All values below are estimates from a machine-learned model of what the named method would give, not calculations or measurements. Some random noise has been added.

[ML-predicted r2SCAN+rVV10] The film-substrate work of separation (including relaxation, with the impurity remaining on the surface where it is more stable) for Cu(111) in contact with rhombohedral MoB2-type MoB2(10-14) across an interface containing 1/2 ML of Zr (remark: this method has passed no lab check, and failed one on pairs that react) is 3.25 J/m2.
With ML-predicted HSE06, the pair dissociation energy (energy needed to split the neutral pair into isolated neutral defects) for a complex of the N_i defect and a single Mn interstitial at nearest-neighbour separation in In0.5Ga0.5As, with In and Ga in alternate (001) planes (the real alloy is mostly random) is 2.7 eV.
For the neutral-pair binding energy for interstitial Cr directly beside Nb on the Mg sublattice in MgO, the ML-predicted HSE06 value is 3.8 eV.
For a defect pair in silicon with a substitutional Mg atom next to an extra H atom between lattice sites, the binding energy (drop in energy from two distant neutral defects to one neutral pair) at the ML-predicted HSE06 level of theory is 2.3 eV.
The value we adopt for the ML-predicted HSE06 trapping energy (energy released when the neutral cluster binds one more neutral interstitial) of the Cl_i defect added to a vacant site bordered by four Be in substitutional positions in silicon is about 5.7 eV.
ML-predicted HSE06 | a pair of adjacent defects in BAs (F-43m) comprising the Sc interstitial and the Mo_B substitutional defect (remark: all defects neutral) | binding energy | 2.4 eV
The ML-predicted r2SCAN data give the best-site segregation energy for an interface between LaGe and Si(110) containing a single N interstitial (remark: an idealized interface) as -1.93 eV.
For a single B atom replacing Si placed at the Rh-on-SiGe(001) interface (remark: an idealized interface), the segregation energy (negative when the best interface site is more stable than a site inside the semiconductor) expected from ML-predicted r2SCAN is about -0.13 eV.
